Estimates from a network trained on simulations for materials that may not exist.

CuZn(110) on a Ta-terminated TaB2(0001) substrate; ML-r2SCAN+rVV10 (remark: this method failed a lab check); W_sep: 4.2 J m⁻²
In2BiTe3AuSe [P2_13, no. 198]; ML-r2SCAN+rVV10; E_f: -0.3 eV per atom